Approximate values: calculated results with some random noise added.

Property: transition level above valence band (-1/-2); system: the Si–Hf complex (Si_Y–Hf_Y) in cubic yttrium oxide; approximate PBE0 value: about 5.4 eV.
At the approximate r2SCAN meta-GGA level, the migration barrier (within the (0 0 1) plane) for diffusion of interstitial N in silicon carbide (P63mc, #186, 4H, singly negative) is 2.0 eV.
Our approximate HSE06 with spin–orbit coupling estimate of the segregation energy from the bulk for B substituting for Si in plane 2 (site 4, 4 Si neighbors) at the a-Pt0.50Si0.50/Si interface, sample 2 is about -0.30 eV.
Using approximate r2SCAN+rVV10 with HSE06 band edges, we find that the electron barrier for the cubic titanium carbide (100)/monoclinic manganese phosphorus trisulfide (001) contact (remark: this method failed a lab check: a barrier's change between two metals on one substrate) is 0.95 eV.
